ML-DFT (r2SCAN) predicts that melt-quenched amorphous 47.7TiO2-36SiO2-12.8Al2O3-3.5Ta2O5 (mol%) (remark: a learned potential made the glass) has a formation energy per atom (ΔE_f) of -2.99 eV/atom. ML-r²SCAN+rVV10 gives C8H8B2F4 [P2_1/c] a conduction-band effective mass of 2.8 m0.